Machine-learning estimates for real and hypothetical materials.

Rb2AgPbBiTe4 (P3m1, #156); ML-r2SCAN+rVV10; net magnetization 0.000 Bohr magnetons per atom
Ni4Au4Sn (I4/mmm, #139); ML-r2SCAN+rVV10; net magnetization 0.001 Bohr magnetons per atom
In3Rh6Zn2 (Im-3m); ML-r2SCAN+rVV10; net magnetization 0.001 Bohr magnetons per atom
CaCoIn6 (P4/mmm); ML-r2SCAN; net magnetization 0.001 Bohr magnetons per atom
Ca4La2Mn3ZnAu6 (P4mm, #99); ML-r2SCAN; net magnetization 0.001 Bohr magnetons per atom
IrBa2Sb (P-3m1); ML-r2SCAN+rVV10; net magnetization 0.000 Bohr magnetons per atom
Sc2Bi2PdPtO8 (P2/c); ML-r2SCAN; net magnetization 0.000 Bohr magnetons per atom
Ba2VO4Cl (Pbcm, #57); ML-r2SCAN; net magnetization 0.000 Bohr magnetons per atom
KRbTiTe3 (Cmcm, #63); ML-HSE06; net magnetization 0.000 Bohr magnetons per atom
Ba5YGe4 (Cc, #9); ML-r2SCAN; net magnetization 0.001 Bohr magnetons per atom
SrLaHfScO6 (Pc, #7); ML-r2SCAN; net magnetization 0.000 Bohr magnetons per atom
InAl4S7 (Pmn2_1, #31); ML-r2SCAN+rVV10; net magnetization 0.001 Bohr magnetons per atom
MoRu4Al3 (P-3); ML-r2SCAN; net magnetization 0.000 Bohr magnetons per atom
Co3SnGeS2 (R-3m, #166); ML-r2SCAN+rVV10; net magnetization 0.142 Bohr magnetons per atom
Al4GeS8 (P1, #1); ML-r2SCAN+rVV10; net magnetization 0.000 Bohr magnetons per atom
NH4CuPO4·H2O (P21/c); ML-r2SCAN+U; net magnetization 0.001 Bohr magnetons per atom